Surrogate-model predictions

{"formula": "α-Al2O3", "case": "substitutional As on the O site and the As-on-Al substitution on neighbouring sites", "xc": "ML-HSE06", "remark": "shallow levels aren't counted", "+3/+2 level relative to the VBM [eV]": 1.61}
{"formula": "HfZrO4", "sg": "Pc", "case": "nearest-neighbor pair of Y replacing a Hf atom and substitutional Cu on the Hf sublattice, an ordered alloy", "xc": "ML-HSE06", "binding energy (positive if they attract) (Cu_Hf(0) + Y_Hf(-1) → Cu_Hf–Y_Hf(-1)) [eV]": 0.66}
{"formula": "silicon", "case": "As on Si's site next to interstitial Fe", "xc": "ML-predicted HSE06", "binding energy for E_F pinned at the valence band's top [eV]": -0.45}
{"formula": "β-Si3N4", "case": "substitutional O on the N sublattice beside As at a N site", "xc": "estimated HSE06", "remark": "shallow levels aren't counted", "-1/-3 charge-state transition energy above the VBM [eV]": 5.06}